Neural-network predictions for real and hypothetical materials:

[ML-r2SCAN with HSE06 band edges] Ag2CaGeSe3S in No. 8, Sr_Ag center, at the chemical potential limit most favorable to the defect (remark: further charges may be stable): formation energy with Fermi level at valence band top (charge +1) = 0.92 eV